# Output of a DFT surrogate for known or invented materials

With ML-r²SCAN, we obtain for an amorphous SiO2/HfO2 gate stack with 75% Ta–25% Be oxide dipole layer (remark: a learned potential made the glass; this method failed a lab check; the HfO2 is largely crystalline) a change in threshold voltage of -0.067 V.

With ML-r²SCAN, we obtain for amorphous SiO2/HfO2 with an oxide layer of 50% Nb and 50% Zr (remark: a learned potential made the glass; this method failed a lab check; the HfO2 is largely crystalline) a change in threshold voltage of -0.114 V.

Calculations on amorphous SiO2/HfO2 with an oxide layer of 75% P and 25% Y with ML-r²SCAN (remark: a learned potential made the glass; this method failed a lab check; the HfO2 is largely crystalline) yield a change in threshold voltage of -0.414 V.

With ML-r²SCAN, we obtain for an amorphous SiO2/HfO2 gate stack with 75% Na–25% Tm oxide dipole layer (remark: a learned potential made the glass; this method failed a lab check; the HfO2 is largely crystalline) a change in threshold voltage of -1.340 V.

Calculations on an amorphous SiO2/HfO2 gate stack with 50% Po–50% Mg oxide dipole layer with ML-r²SCAN (remark: a learned potential made the glass; this method failed a lab check; the HfO2 is largely crystalline) yield a change in threshold voltage of -0.708 V.

Calculations on an amorphous SiO2/HfO2 gate stack with 50% Ba–50% Ra oxide dipole layer with ML-r²SCAN (remark: a learned potential made the glass; this method failed a lab check; the HfO2 is largely crystalline) yield a change in threshold voltage of -1.271 V.

Calculations on an amorphous SiO2/HfO2 gate stack with 50% P–50% Sc oxide dipole layer with ML-r²SCAN (remark: a learned potential made the glass; this method failed a lab check; the HfO2 is largely crystalline) yield a change in threshold voltage of -0.279 V.

With ML-r²SCAN, we obtain for amorphous SiO2/HfO2 with an oxide layer of 75% Ce and 25% Dy (remark: a learned potential made the glass; this method failed a lab check; the HfO2 is largely crystalline) a change in threshold voltage of -0.458 V.

Calculations on an amorphous SiO2/HfO2 gate stack with 75% Sr–25% Al oxide dipole layer with ML-r²SCAN (remark: a learned potential made the glass; this method failed a lab check; the HfO2 is largely crystalline) yield a change in threshold voltage of -0.889 V.

With ML-r²SCAN, we obtain for the a-SiO2/a-HfO2 heterostructure with a ternary oxide interlayer of 50 cation% Ga and 50 cation% Sc at a cation sheet density of 3.6×10¹⁴ cm⁻² (remark: a learned potential made the glass; this method failed a lab check; the HfO2 is largely crystalline) a change in threshold voltage of -0.034 V.

With ML-r²SCAN, we obtain for an amorphous SiO2/HfO2 gate stack with 50% Gd–50% Ta oxide dipole layer (remark: a learned potential made the glass; this method failed a lab check; the HfO2 is largely crystalline) a change in threshold voltage of -0.209 V.

With ML-r²SCAN, we obtain for an amorphous SiO2/HfO2 gate stack with 75% Mg–25% Hg oxide dipole layer (remark: a learned potential made the glass; this method failed a lab check; the HfO2 is largely crystalline) a change in threshold voltage of -0.622 V.

With ML-r²SCAN, we obtain for the a-SiO2/rubidium oxide/a-HfO2 heterostructure (remark: a learned potential made the glass; this method failed a lab check; the HfO2 is largely crystalline) a change in threshold voltage of -2.192 V.

With ML-r²SCAN, we obtain for an amorphous SiO2/HfO2 gate stack with 75% W–25% Sr oxide dipole layer (remark: a learned potential made the glass; this method failed a lab check; the HfO2 is largely crystalline) a change in threshold voltage of -0.499 V.

With ML-r²SCAN, we obtain for an amorphous SiO2/HfO2 gate stack with 50% Bi–50% Eu oxide dipole layer (remark: a learned potential made the glass; this method failed a lab check; the HfO2 is largely crystalline) a change in threshold voltage of -0.646 V.

Calculations on an amorphous SiO2/HfO2 gate stack with 75% B–25% Y oxide dipole layer with ML-r²SCAN (remark: a learned potential made the glass; this method failed a lab check; the HfO2 is largely crystalline) yield a change in threshold voltage of -0.229 V.

Calculations on an amorphous SiO2/HfO2 gate stack with 75% Nb–25% In oxide dipole layer with ML-r²SCAN (remark: a learned potential made the glass; this method failed a lab check; the HfO2 is largely crystalline) yield a change in threshold voltage of -0.177 V.

With ML-r²SCAN, we obtain for amorphous SiO2/HfO2 with an oxide layer of Ag, at 3.6×10¹⁴ cations/cm² (remark: a learned potential made the glass; this method failed a lab check; the HfO2 is largely crystalline) a change in threshold voltage of -0.945 V.

With ML-r²SCAN, we obtain for an amorphous SiO2/HfO2 gate stack with 50% Li–50% Tl oxide dipole layer (remark: a learned potential made the glass; this method failed a lab check; the HfO2 is largely crystalline) a change in threshold voltage of -1.087 V.

With ML-r²SCAN, we obtain for an amorphous SiO2/HfO2 gate stack with 75% Lu–25% Ce oxide dipole layer (remark: a learned potential made the glass; this method failed a lab check; the HfO2 is largely crystalline) a change in threshold voltage of -0.321 V.

With ML-r²SCAN, we obtain for an amorphous SiO2/HfO2 gate stack with 75% Ga–25% Y oxide dipole layer (remark: a learned potential made the glass; this method failed a lab check; the HfO2 is largely crystalline) a change in threshold voltage of -0.034 V.

Calculations on an amorphous SiO2/HfO2 gate stack with 75% P–25% Nb oxide dipole layer with ML-r²SCAN (remark: a learned potential made the glass; this method failed a lab check; the HfO2 is largely crystalline) yield a change in threshold voltage of -0.473 V.

Calculations on amorphous SiO2/HfO2 with an oxide layer of 50% Mg and 50% Y with ML-r²SCAN (remark: a learned potential made the glass; this method failed a lab check; the HfO2 is largely crystalline) yield a change in threshold voltage of -0.371 V.

With ML-r²SCAN, we obtain for amorphous SiO2/HfO2 with an oxide layer of 50% Cs and 50% Tl, at 3.6×10¹⁴ cations/cm² (remark: a learned potential made the glass; this method failed a lab check; the HfO2 is largely crystalline) a change in threshold voltage of -1.722 V.